monoclinic Y6GeS5 in C2/m
functional: ML-r2SCAN
estimated band gap: 0.00 eV

tetragonal CuNiCrO4 (copper nickel chromium oxide) in I4/m
functional: ML-r2SCAN+U
estimated band gap: 0.00 eV

tetragonal ScCr3 intermetallic in P42/mnm
functional: ML-r2SCAN
estimated band gap: 0.00 eV

rhombohedral Rh8NiGeSi2 in R3
functional: ML-r2SCAN
estimated band gap: 0.00 eV

orthorhombic Cs2Cr3Te4 (cesium chromium telluride) in Pmmn
functional: ML-r2SCAN
estimated band gap: 0.43 eV

monoclinic Li2PdHfSe4 (lithium palladium hafnium selenide) in P2/m
functional: ML-r2SCAN
estimated band gap: 0.04 eV

Nb9C in P6322
functional: ML-r2SCAN
estimated band gap: 0.00 eV

tetragonal Ba7I2F12 in I4/mmm
functional: ML-r2SCAN
estimated band gap: 4.92 eV

tetragonal Y4Ag intermetallic in I4/mmm
functional: ML-r2SCAN
estimated band gap: 0.00 eV

monoclinic CsCN3O6 in P21/c
functional: ML-r2SCAN
estimated band gap: 3.23 eV

tetragonal Tl4Sb6N8O19 in I-42d
functional: ML-r2SCAN+rVV10
estimated band gap: 2.63 eV

monoclinic In2Ni2TeO6 in C2/m
functional: ML-r2SCAN+U
estimated band gap: 0.41 eV

rhombohedral samarium cobalt oxide in R-3c
functional: ML-r2SCAN
remark: 4f levels left out
estimated band gap: 0.78 eV

trigonal Sc2ON2H2 in P-3m1
functional: ML-PBEsol
estimated band gap: 2.54 eV

monoclinic Li3Pu6SeF17 in Pm
functional: ML-r2SCAN+U
estimated band gap: 0.85 eV

cubic PdTi2S4 (palladium titanium sulfide) in Fd-3m
functional: ML-r2SCAN
estimated band gap: 0.00 eV